# Surrogate-model predictions for real and hypothetical materials

ML-r²SCAN+rVV10 with HSE06 band edges gives La on the Hg site in magnesium mercury zinc sulfide (MgHgZn<sub>2</sub>S<sub>4</sub>) in I-42m, No. 121 (remark: further charges may be stable) a (+/0) charge transition level above the VBM of 2.62 eV.
ML-r²SCAN with HSE06 band edges gives F on the Te site in Cu<sub>2</sub>ZnSiTe<sub>3</sub>S in Cm, No. 8 (remark: further charges may be stable) a (+/0) charge transition level above the VBM of 1.10 eV.
ML-HSE predicts that the vanadium vacancy in strontium vanadium oxide (Sr<sub>3</sub>V<sub>2</sub>O<sub>8</sub>) in R-3c, No. 167 (remark: further charges may be stable) has a (+/0) charge transition level above the VBM of 2.73 eV.
ML-HSE gives the O self-interstitial in barium gallium oxide (Ba<sub>2</sub>GaO<sub>3</sub>) in Cmc2<sub>1</sub>, No. 36 (remark: further charges may be stable) a (+/0) charge transition level above the VBM of 0.19 eV.
ML-HSE gives Zr on the La site in La<sub>3</sub>CuSiSe<sub>7</sub> in P6<sub>3</sub>, No. 173 (remark: further charges may be stable) a (+/0) charge transition level above the VBM of 1.70 eV.
ML-HSE gives F on the O site in SrTiSi<sub>2</sub>O<sub>7</sub> in C2, No. 5 (remark: further charges may be stable) a (+/0) charge transition level above the VBM of 3.69 eV.
ML-r²SCAN with HSE06 band edges gives vanadium on the Mg site in magnesium oxide (MgO) in F-43m, No. 216 (remark: further charges may be stable) a (+/0) charge transition level above the VBM of 4.62 eV.
ML-r²SCAN with HSE06 band edges gives W on the Ta site in CsTaB<sub>2</sub>O<sub>6</sub> in Pmn2<sub>1</sub>, No. 31 (remark: further charges may be stable) a (+/0) charge transition level above the VBM of 3.86 eV.